bixbyite Lu2O3(110)/trigonal BaMg2P2(10-11) interface by ML-r²SCAN+rVV10 with HSE06 band edges => conduction band offset E_c(Lu2O3) − E_c(BaMg2P2) 1.14 eV
Pnma P2O5(100) on P63mc GaN(11-20) by ML-r²SCAN+rVV10 with HSE06 band edges => conduction band offset E_c(P2O5) − E_c(GaN) 0.03 eV
rhombohedral LaAlO3(11-20)/cubic GaSb(110) interface by ML-r²SCAN+rVV10 with HSE06 band edges => conduction band offset E_c(LaAlO3) − E_c(GaSb) 0.75 eV
cubic BaSnO3(100)/cubic GaAs(111)B interface, fit 2 by ML-r²SCAN+rVV10 with HSE06 band edges => conduction band offset E_c(BaSnO3) − E_c(GaAs) -0.77 eV
orthorhombic Sc2Te3(001)/bixbyite Lu2O3(100) interface by ML-r²SCAN+rVV10 with HSE06 band edges => conduction band offset E_c(Sc2Te3) − E_c(Lu2O3) -1.96 eV
B1 KF(100)/B1 LiF(100) interface, fit 2 by ML-r²SCAN+rVV10 with HSE06 band edges => conduction band offset E_c(KF) − E_c(LiF) -2.67 eV
tetragonal Ca2ZnN2(001)/chalcopyrite MgGeP2(101) interface by ML-r²SCAN+rVV10 with HSE06 band edges => conduction band offset E_c(Ca2ZnN2) − E_c(MgGeP2) -0.20 eV
tetragonal AlInP2(100) [zincblende (110)]/HfO2(010) (Pbca) interface by ML-r²SCAN+rVV10 with HSE06 band edges => conduction band offset E_c(AlInP2) − E_c(HfO2) -0.25 eV
trigonal BiPO4(0001)/tetragonal SrO2(001) interface by ML-r²SCAN+rVV10 with HSE06 band edges => conduction band offset E_c(BiPO4) − E_c(SrO2) -0.58 eV
rhombohedral IrF3(10-11)/tetragonal TeO2(101) interface by ML-r²SCAN+rVV10 with HSE06 band edges => conduction band offset E_c(IrF3) − E_c(TeO2) 0.25 eV
R-3m AgInO2(01-12) on Fd-3m Si(100) by ML-r²SCAN+rVV10 with HSE06 band edges => conduction band offset E_c(AgInO2) − E_c(Si) -0.85 eV
monoclinic BiSe2(100)/cubic Mg2Sn(110) interface by ML-r²SCAN+rVV10 with HSE06 band edges => conduction band offset E_c(BiSe2) − E_c(Mg2Sn) -0.02 eV